Estimates, from a fitted model

For each compound: ML-estimated transverse sound velocity [m/s]; ML-estimated thermal conductivity λ [W m⁻¹ K⁻¹]
CaTlPS4 | 2017, 0.92
Ba0.95La0.05 | 1293, 7.3
SrCoSb | 2298, 2.46
GePdO4 | 3776, 18.7
Ca(HN)2 | 3301, 7.9
Fe0.96Ni0.05Se | 1918, 3.42
Ga0.14Cu2Ge0.86Se3 | 2035, 1.59
KYZnSe3 | 2039, 1.41
P4C | 2927, 12.9
Mn1.071Ag0.0188Au0.0012Hg0.009S | 2577, 3.46
TiNiRh0.2425Ho0.0075Sb | 2800, 3.17
Mg2Si0.49Sn0.5Sb0.004Bi0.006 | 3641, 3.72
ZrBr4 | 1272, 0.93
InSnTe3 | 1463, 0.56
Sc3Mn7Sb12Ru4 | 2447, 8.3
AgZnInSe3 | 1761, 0.90
Ni2CO4 | 3788, 5.8
K2BaO2 | 2339, 2.00
MgHfN2 | 4211, 11.4
CeAg0.9Cu0.1Se2 | 1873, 0.86
K3Y2As3O12 | 2962, 2.77
CaRbNi4Sb4 | 1925, 17.0
AlBS3 | 3459, 4.12
CaNd4Sb3 | 2251, 7.4
RbGaTe2 [I-42d] | 1425, 1.33
K0.95La0.05 | 1130, 60
Ni4Sb5.94Sn6.06 | 2398, 32.4
Mg0.5Ba1.5Si0.49Sn0.5Bi0.01 [No. 225] | 1973, 0.71
Pd0.05Zr0.95IrSb | 2535, 7.0
Sm3Fe5O12 [Ia-3d] | 3451, 5.1
EuBr2 | 1535, 1.02
Ni1.8Pt0.2Ge0.44Sn0.55Bi0.01 | 2401, 15.6